Estimates for ideal, clean interfaces

formula	functional	remark	result
Cmmm Nb5B6(010)/Fd-3m Gd2Ti2O7(100) stack	ML-predicted r²SCAN+rVV10	this method failed a lab check: work of separation	work of separation (WoS) 1.94 J/m^2
P63/mmc Ti2AlN(10-10) on R-3 Y6WO12(11-20)	ML-predicted r²SCAN+rVV10	this method failed a lab check: work of separation	work of separation (WoS) 1.06 J/m^2
P6/mmm YCu5(10-10)/Fm-3m Ag(111) stack	ML-predicted r²SCAN+rVV10	-	work of separation (WoS) 2.39 J/m^2
Cmc21 MoP2(021) on P-3m1 SrMg2N2(0001)	ML-predicted r²SCAN+rVV10	this method failed a lab check: work of separation	work of separation (WoS) 1.08 J/m^2
P-42_1m BaSe3(100)/Fm-3m Mg2Sn(111) stack	ML-predicted r²SCAN+rVV10	-	work of separation (WoS) 1.21 J/m^2
Pnma NdRhO3(100)/R3c BiFeO3(11-20) stack	ML-predicted r²SCAN+rVV10	-	work of separation (WoS) 2.99 J/m^2
I4_1/amd WB(001)/P-3m1 Ta2C(0001) stack	ML-predicted r²SCAN+rVV10	-	work of separation (WoS) 5.94 J/m^2
Fm-3m Al(111)/P4/nmm Ba2OTe(001) stack	ML-predicted r²SCAN+rVV10	this method failed a lab check: work of separation	work of separation (WoS) 0.5 J/m^2
V(110) bonded to Si-terminated Mo5Si3(110)	ML-predicted r²SCAN+rVV10	this method has passed no lab check, and failed one on pairs that react	interfacial cleavage energy 4.87 J/m^2
R-3m KNdTe2(10-11) on P-3m1 CaCd2As2(10-11)	ML-predicted r²SCAN+rVV10	-	work of separation (WoS) 0.52 J/m^2
Cu3Au(111) bonded to C54-structured TiSi2(010)	ML-predicted r²SCAN+rVV10	this method has passed no lab check, and failed one on pairs that react	interfacial cleavage energy 3.02 J/m^2
Rh(111) bonded to Li2SiO3(100)	ML-predicted r²SCAN+rVV10	this method failed a lab check: a work of adhesion's change between two substrates	interfacial cleavage energy 0.67 J/m^2
Fd-3m PrPt2(110)/R-3m B6O(01-12) stack	ML-predicted r²SCAN+rVV10	this method failed a lab check: work of separation	work of separation (WoS) 3.06 J/m^2
In(101) bonded to Ni2Si(100)	ML-predicted r²SCAN+rVV10	this method has passed no lab check, and failed one on pairs that react	interfacial cleavage energy 2.13 J/m^2
Fm-3m Co2FeAl(110)/P4mm BaTiO3(100) stack	ML-predicted r²SCAN+rVV10	this method failed a lab check: work of separation	work of separation (WoS) 1.64 J/m^2
Os(0001) bonded to NaF(110)	ML-predicted r²SCAN+rVV10	this method failed a lab check: a work of adhesion's change between two substrates	interfacial cleavage energy 0.6 J/m^2